# Predictions of a model fitted to DFT for possibly hypothetical materials

With ML-r2SCAN+rVV10, we obtain for a bilayer of ZnBr2 (remark: this method failed a lab check) an energy per unit area required to separate the layers of 0.189 J/m².